Crystal & Space group & Method & Daylight through a 10 nm film [%] \\
\hline
Ga8As7N & F-43m, cubic & ML-r²SCAN & 54.1 \\
RuPtGa2 & P4/mmm & ML-r²SCAN & 27.3 \\
Nb2AuSn & P4/mmm & ML-r²SCAN & 24.9 \\
Ca2Pd4AgGa3 & P-4m2, tetragonal & ML-r²SCAN & 38.1 \\
SrSnZn2 & R3m, rhombohedral & ML-r²SCAN & 19.4 \\
MgPt3Ag & C2/c, monoclinic & ML-r²SCAN & 23.0 \\
DyPtGa4 & Cmcm, orthorhombic & ML-r²SCAN & 16.2 \\
NbV5Mo4 & P4/mmm, tetragonal & ML-r²SCAN & 15.3 \\